crystal, theory, remark, result
"GaAsSb (Sb fraction 0.9375)–InGaP (In fraction 0.375) heterointerface, (001) orientation, at the in-plane lattice constant of GaAs", ML-HSE06 + spin-orbit coupling, this method failed a lab check, valence band offset (GaAs0.0625Sb0.9375 relative to In0.375Ga0.625P) 1.50 eV
"ZnCdSe (Zn fraction 0.1875)–In0.5Al0.5As0.875Sb0.125 heterointerface, (001) orientation, at the in-plane lattice constant of InP", ML-HSE06 + spin-orbit coupling, this method failed a lab check, valence band offset (Zn0.1875Cd0.8125Se relative to In0.5Al0.5As0.875Sb0.125) -0.74 eV
"In0.1875Al0.8125As0.25Sb0.75–In0.4375Ga0.5625As0.25Sb0.75 heterointerface, (001) orientation, at the in-plane lattice constant of GaAs", ML-HSE06 + spin-orbit coupling, this method failed a lab check, valence band offset (In0.1875Al0.8125As0.25Sb0.75 relative to In0.4375Ga0.5625As0.25Sb0.75) -0.44 eV
"In0.9375Al0.0625As0.9375Sb0.0625–InAsP (P fraction 0.375) heterointerface, (001) orientation, at the in-plane lattice constant of InAs0.375P0.625", ML-HSE06 + spin-orbit coupling, this method failed a lab check, valence band offset (In0.9375Al0.0625As0.9375Sb0.0625 relative to InAs0.625P0.375) 0.25 eV
"GaAsSb (Sb fraction 0.875)–CdMgSe (Cd fraction 0.8125) heterointerface, (001) orientation, at the in-plane lattice constant of AlSb", ML-HSE06 + spin-orbit coupling, this method failed a lab check, valence band offset (GaAs0.125Sb0.875 relative to Cd0.8125Mg0.1875Se) 1.55 eV
"In0.8125Al0.1875As0.5P0.5–InGaAs (In fraction 0.5) heterointerface, (110) orientation, at the in-plane lattice constant of In0.8125Ga0.1875P", ML-HSE06 + spin-orbit coupling, this method failed a lab check, valence band offset (In0.8125Al0.1875As0.5P0.5 relative to In0.5Ga0.5As) -0.26 eV
"In0.25Ga0.75As0.3125Sb0.6875–InAsSb (Sb fraction 0.1875) heterointerface, (110) orientation, at the in-plane lattice constant of InAs0.9375Sb0.0625", ML-HSE06 + spin-orbit coupling, this method failed a lab check, valence band offset (In0.25Ga0.75As0.3125Sb0.6875 relative to InAs0.8125Sb0.1875) 0.27 eV
ZnSe/In0.9375Ga0.0625P on InP(110), ML-HSE06 + spin-orbit coupling, this method failed a lab check, valence band offset (ZnSe relative to In0.9375Ga0.0625P) -0.34 eV